# Learned estimates of DFT results for possibly hypothetical materials (not simulated directly)

Task: estimate the ML-r2SCAN meta-GGA result for amorphous La50Se45Al5 oxide (remark: a learned potential made the glass).
Answer: formation energy -2.60 eV/atom

Task: estimate the ML-r²SCAN+rVV10 result for amorphous Se-Hf (23 at.% Hf, balance Se) (remark: a learned potential made the glass).
Answer: density 6.33 g/cm³